Estimates, from a fitted model

For each compound: ML-estimated direct gap [eV]; ML-estimated volume per atom [Å³]; ML-estimated energy gap [electron-volts]
Gd₀.₇₈Bi₁.₂₂S₃: 1.59 24.2 1.13
GaAs₀.₈₈N₀.₁₂: 1.23 21.1 1.10
LaMoN₃: 1.91 12.87 1.08
MoSeI₄: 0.85 35.3 1.09
Ba₃RbCrNb₂O₁₀: 2.84 14.80 2.26
NiGe3P3: 0.98 17.65 0.74
Mo₀.₈V₀.₂Br₃: 1.49 28.6 1.70
Fe₁.₄₃V₀.₅₇O₃: 1.38 10.85 1.09
ScCuSe₂: 1.60 20.8 1.29
Na3TaSe4: 2.42 26.2 2.51
NdMgSnN3: 2.84 13.59 2.23
Ba3Ag2Ge2Se8: 1.87 27.9 1.90
Nd₃ZnAlS₇ (space group P6₃): 3.05 21.9 2.85
Mg₃SbAs (space group Pm3̄m): 1.82 23.7 0.82
K₆PdS₄: 2.26 28.8 1.58
Sr₀.₇Ba₀.₃VO₂.₉: 1.59 11.71 0.81
Cs₃Mo₃Te₁₁: 0.67 36.8 0.65
K2Cd3Ge2S8: 3.42 25.5 2.91
cesium hexachlororuthenate(IV): 1.50 29.6 1.66
Rb2BeO2: 4.55 18.28 4.24
MoPd₃WSe₁₀: 1.12 23.2 1.00
Sm₂SI₄: 2.75 35.5 2.69
ScCuW₂O₈: 1.65 11.60 1.79
GaP0.97Sb0.03: 2.27 20.6 2.15
TmW₂NiO₈: 3.42 11.44 3.13
BaTeSe₃: 1.57 31.1 1.43
NiGa2Se4: 1.17 22.4 1.17
Ca₅Nb₄O₁₅: 4.45 12.42 4.06
Sr₃Ag₂Ti₂Se₈: 0.99 24.3 0.86
Sc(BO₂)₃: 6.35 9.21 6.29